## glassy Nb0.37P0.27Ga0.2Al0.16O1.556N0.389
ML-r2SCAN meta-GGA results
remark: a learned potential made the glass
static relative permittivity: 12.3

## La2MnO6Pt [P2_1/c]
ML-r²SCAN+U and PBEsol+U results
high-frequency dielectric constant ε_∞: 7.17

## Ga3Mg3N5 [Pc]
ML-GW (G0W0 from r²SCAN) results
predicted bandgap: 3.18 eV

## CuGaTeSe [Cc], Mg on Cu's site
ML-r²SCAN+rVV10 with HSE06 band edges results
remark: further charges may be stable
(+/0) level relative to the valence band maximum: 1.34 eV

## CdFePd5Y5 [I4/mcm], (001)-oriented surface
ML-r2SCAN meta-GGA results
workfunction: 3.70 eV

## Al [Fm-3m], dilute Ti dopant
ML-r2SCAN meta-GGA results
solution enthalpy referenced to the pure solute element: -1.15 eV

## MnO4Sn [P2_1/c], C substituting for Mn
ML-r²SCAN+rVV10 with HSE06 band edges results
remark: further charges may be stable
(0/-) level relative to the valence band maximum: 2.31 eV

## C2CuZr4 [P6_3/mmc], (20-21)-oriented surface
ML-r2SCAN meta-GGA results
surface energy per unit area: 1.82 J m⁻²

## KNOTi [Pbca]
ML-r²SCANh results
ε_s: 12.8

## Cl2H26N4O12Sn24 [P2/c]
ML-r²SCAN+rVV10 results
conduction-band effective mass: 0.81 m_e

## LaMnO3 [P2_1/c]
ML-r²SCAN+U results
direction-averaged coefficient of linear thermal expansion (CLTE) at 300 K: 9.5 ppm/°C

## O2Pb [I4/m], (110)-oriented surface
ML-r2SCAN meta-GGA results
E_vac − E_VBM: 7.86 eV